Neural-network predictions (not first-principles results):

[ML-r2SCAN+rVV10] Hg2GeSe4(001) (I-4)/BaF2(111) (Fm-3m) stack (remark: this method failed a lab check): work per unit area to separate the interface into two free surfaces = 0.33 J/m2
[ML-DFT-HSE06] BaY2O4 (Pnma), (102)-oriented surface, from the bulk band edges: ionization energy = 5.51 eV